{"compound": "Au4Al3Sn", "space_group": "Pmm2", "method": "ML-DFT-r2SCAN", "colour CIELAB (L*)": 88.1}
{"compound": "Sc8Si3Te10S3", "space_group": "No. 25", "method": "ML-DFT-r2SCAN", "colour CIELAB (L*)": 68.0}
{"compound": "Ca5MgPd6", "space_group": "No. 71", "method": "ML-DFT-r2SCAN", "colour CIELAB (L*)": 84.8}
{"compound": "La6RuCu2Pd", "space_group": "No. 146", "method": "ML-DFT-r2SCAN", "colour CIELAB (L*)": 79.5}
{"compound": "Ca3Au2Sn3", "space_group": "No. 63", "method": "ML-DFT-r2SCAN", "colour CIELAB (L*)": 77.0}
{"compound": "TiAu4ZnAl2", "space_group": "No. 123", "method": "ML-DFT-r2SCAN", "colour CIELAB (L*)": 81.5}
{"compound": "GaMgIn2", "space_group": "P4/mmm", "method": "ML-DFT-r2SCAN", "colour CIELAB (L*)": 95.6}
{"compound": "IrWSi", "space_group": "No. 62", "method": "ML-DFT-r2SCAN", "colour CIELAB (L*)": 77.5}
{"compound": "Mg6AuAg", "space_group": "R-3m", "method": "ML-DFT-r2SCAN", "colour CIELAB (L*)": 90.8}
{"compound": "Y5MgSn4", "space_group": "No. 123", "method": "ML-DFT-r2SCAN", "colour CIELAB (L*)": 77.1}
{"compound": "LuYPt6", "space_group": "No. 225", "method": "ML-DFT-r2SCAN", "colour CIELAB (L*)": 78.9}
{"compound": "Ti2RhPt5", "space_group": "No. 38", "method": "ML-DFT-r2SCAN", "colour CIELAB (L*)": 83.1}
{"compound": "Y3AuPt2Zn3", "space_group": "P-62m", "method": "ML-DFT-r2SCAN", "colour CIELAB (L*)": 77.8}
{"compound": "CaYMn2", "space_group": "No. 123", "method": "ML-DFT-r2SCAN", "colour CIELAB (L*)": 76.2}
{"compound": "Ti2TaAlC", "space_group": "P3", "method": "ML-DFT-r2SCAN", "colour CIELAB (L*)": 76.0}
{"compound": "WRu4Ga3", "space_group": "No. 166", "method": "ML-DFT-r2SCAN", "colour CIELAB (L*)": 78.6}